Formula, Symmetry, Case, Functional, Remark, Result
YTl(LaO3)2, R-3, -, ML-r²SCAN, -, hole density of states mass 3.32 m_e
InSiTe3, "C2/m, #12", "missing Te atom, under the most favorable growth conditions for the defect", ML-r2SCAN+rVV10 with HSE06 band edges, further charges may be stable, formation energy with Fermi level at valence band top (charge +1) 1.24 eV
Ca2Co3O8, P42/mmc, -, ML-r2SCAN+U shifted to the HSE06 gap, -, refractive index at long wavelengths 2.56
CuPt3Al, C2/m, -, ML-r²SCAN, -, plasmonic quality −ε1/ε2 at 633 nm 0.48
Ni8CuFe8Ge, "I4/mmm, #139", -, ML-r²SCAN, -, width of hyperbolic range 0.000 eV
BaSn2Sb2Pd2Pt, R-3m, -, ML-r2SCAN+rVV10, -, volume 24.4 Å³/atom
Na3Sr5CaBi4P, P-62m, -, ML-r2SCAN with spin–orbit coupling, -, valence spin splitting 0.04 meV
Ba5AgSc4, P4/mmm, -, ML-r²SCAN, -, density 4.02 g/cm³